# Machine-learning estimates

ML-r2SCAN with HSE06 band edges gives the NiZn/3C-SiC(100) contact (remark: this method failed a lab check) an electron injection barrier of 0.6 eV.
ML-r2SCAN with HSE06 band edges gives the La₅Si₃/AlGaAs₂(110) contact (remark: this method failed a lab check) an electron injection barrier of 0.8 eV.
ML-r2SCAN with HSE06 band edges gives the Cu/β-Ga₂O₃(2̄01) contact (remark: this method failed a lab check) an electron injection barrier of 1.0 eV.
ML-r2SCAN with HSE06 band edges gives the Re/Ge(111) contact (remark: this method failed a lab check) an electron injection barrier of 0.6 eV.
ML-r2SCAN with HSE06 band edges predicts that the Ti₃Pt₅/Ge(111) contact (remark: this method failed a lab check) has an electron injection barrier of 0.6 eV.
ML-r2SCAN with HSE06 band edges predicts that the NbPt₂/diamond(111) contact (remark: this method failed a lab check) has an electron injection barrier of 4.2 eV.
ML-r2SCAN with HSE06 band edges predicts that the HfNi₂Ga/α-Ga₂O₃(0001) contact (remark: this method failed a lab check) has an electron injection barrier of 0.1 eV.
ML-r2SCAN with HSE06 band edges predicts that the Ti₂Pd₃/AlN(0001) contact (remark: this method failed a lab check) has an electron injection barrier of 2.9 eV.
ML-r2SCAN with HSE06 band edges gives the ZrVSi/Si(111) contact, with F segregated at the interface (remark: this method failed a lab check) an electron injection barrier of 0.4 eV.
ML-r2SCAN with HSE06 band edges gives the Hf₃Rh₅/Si(110) contact, with In segregated at the interface (remark: this method failed a lab check) an electron injection barrier of 0.6 eV.
ML-r2SCAN with HSE06 band edges gives the NbGa₃/β-Ga₂O₃(2̄01) contact (remark: this method failed a lab check) an electron injection barrier of 0.4 eV.
ML-r2SCAN with HSE06 band edges gives CoAl on AlN(10-10) (remark: this method failed a lab check) an electron injection barrier of 2.6 eV.
ML-r2SCAN with HSE06 band edges gives the Au₃In/GaN(0001̄) contact (remark: this method failed a lab check) an electron injection barrier of 2.0 eV.
ML-r2SCAN with HSE06 band edges gives the SrSi/AlGaN₂(0001̄) contact (remark: this method failed a lab check) an electron injection barrier of 2.3 eV.
ML-r2SCAN with HSE06 band edges predicts that ZrGa2 on GaP(001) (remark: this method failed a lab check) has an electron injection barrier of 1.0 eV.
ML-r2SCAN with HSE06 band edges predicts that the LaSi/4H-SiC(0001̄) contact (remark: this method failed a lab check) has an electron injection barrier of 2.1 eV.
ML-r2SCAN with HSE06 band edges predicts that PdSn on Si(110), with segregated Ge (remark: this method failed a lab check) has an electron injection barrier of 0.6 eV.
ML-r2SCAN with HSE06 band edges predicts that the Os/H-terminated diamond(111) contact (remark: this method failed a lab check) has an electron injection barrier of 4.8 eV.
ML-r2SCAN with HSE06 band edges gives the IrGa/AlGaN₂(101̄0) contact (remark: this method failed a lab check) an electron injection barrier of 1.9 eV.
ML-r2SCAN with HSE06 band edges gives the Ta₃Sb/ZnO(0001̄) contact (remark: this method failed a lab check) an electron injection barrier of 0.2 eV.
ML-r2SCAN with HSE06 band edges gives the FeB₄/ZnO(0001) contact (remark: this method failed a lab check) an electron injection barrier of -0.6 eV.
ML-r2SCAN with HSE06 band edges gives the ZrCr₂/SiGe(100) contact (remark: this method failed a lab check) an electron injection barrier of 0.5 eV.
ML-r2SCAN with HSE06 band edges gives the MgIn/SiGe(100) contact (remark: this method failed a lab check) an electron injection barrier of 0.6 eV.
ML-r2SCAN with HSE06 band edges gives the AuIn₂/AlSb(110) contact (remark: this method failed a lab check) an electron injection barrier of 1.1 eV.
ML-r2SCAN with HSE06 band edges gives the Fe₃Si/Ge(100) contact (remark: this method failed a lab check) an electron injection barrier of 0.5 eV.
ML-r2SCAN with HSE06 band edges predicts that the CuSe₂/GaN(0001) contact (remark: this method failed a lab check) has an electron injection barrier of 0.5 eV.
ML-r2SCAN with HSE06 band edges gives the Nb₃Au/AlGaN₂(0001̄) contact (remark: this method failed a lab check) an electron injection barrier of 1.8 eV.
ML-r2SCAN with HSE06 band edges gives La2Ni3 on BP(001) (remark: this method failed a lab check) an electron injection barrier of 1.0 eV.
ML-r2SCAN with HSE06 band edges gives the AuCu₃/AlGaAs₂(001) contact (remark: this method failed a lab check) an electron injection barrier of 1.0 eV.
ML-r2SCAN with HSE06 band edges gives AuAl2 on Ge(110) (remark: this method failed a lab check) an electron injection barrier of 0.7 eV.
ML-r2SCAN with HSE06 band edges gives ZrGa2 on SiGe(001) (remark: this method failed a lab check) an electron injection barrier of 0.4 eV.
ML-r2SCAN with HSE06 band edges predicts that the V₃Rh/ZnO(101̄0) contact (remark: this method failed a lab check) has an electron injection barrier of -0.2 eV.